Output of a DFT surrogate for materials that may not exist (not simulated directly).

[ML-HSE] CaHfF6 (space group C2/m): estimated electronic band gap = 9.41 eV
[ML-HSE] BaMnAsO6 (space group P312): estimated electronic band gap = 0.00 eV
[ML-HSE] hafnium osmium tin silicide (Hf2Os4SnSi) (space group P4/mmm): estimated electronic band gap = 0.77 eV
[ML-HSE] Rb2Li2GeO4 (space group P-1): estimated electronic band gap = 5.30 eV
[ML-HSEsol] RbLi3TiTe4 (space group P-43m): estimated electronic band gap = 2.39 eV
[ML-HSE] tricalcium diantimonide (space group P-3m1): estimated electronic band gap = 1.22 eV
[ML-HSE] K2Hf3O6(O2) (space group C2/m): estimated electronic band gap = 3.95 eV
[ML-HSE] Ba6EuHg2As5 (space group R3m): estimated electronic band gap = 0.64 eV
[ML-HSE] Pd2SbS6 (space group P4_2/mnm): estimated electronic band gap = 0.00 eV
[ML-HSE] Na2CeCoO4 (space group I-42m): estimated electronic band gap = 2.63 eV
[ML-HSE] La8Fe3O16 (space group P-1): estimated electronic band gap = 1.72 eV
[ML-HSE] thorium nickel antimonide (Th3Ni3Sb4) (space group I-43d): estimated electronic band gap = 0.84 eV
[ML-HSE] C14H12ClNO (space group Pc): estimated electronic band gap = 3.78 eV
[an ML model of an optimally tuned hybrid with spin-orbit coupling] Ba4Li8TaCuN7 (space group C2/m): estimated electronic band gap = 1.09 eV
[ML-HSE] YAlSe3 (space group Pm): estimated electronic band gap = 2.40 eV
[ML-HSE] Ba3Te2Se (space group Immm): estimated electronic band gap = 2.39 eV
[ML-HSE] calcium chloride iodide (space group C2/m): estimated electronic band gap = 5.12 eV
[ML-HSE] PF3·HF (space group P-1): estimated electronic band gap = 9.02 eV
[ML-HSE] yttrium molybdenum oxide (YMo16O44) (space group P1): estimated electronic band gap = 0.81 eV
[ML-HSE] intermetallic Ca2PtAuBi2 (space group P-3m1): estimated electronic band gap = 0.00 eV
[ML-HSE] intermetallic Mg36Sc5Au15 (space group P-31m): estimated electronic band gap = 0.00 eV
[ML-HSE] PtSc2S4 (space group P21/c): estimated electronic band gap = 1.77 eV
[ML-HSE] AgTcO4 (space group P21/c): estimated electronic band gap = 2.78 eV
[ML-HSE] K2SnAs2S6 (space group Cm): estimated electronic band gap = 1.97 eV